Surrogate-model predictions for possibly hypothetical materials (not calculations)

We ran ML-r²SCAN on ZnAs [Cm] and found that its unscreened intraband plasma energy is 2.09 eV.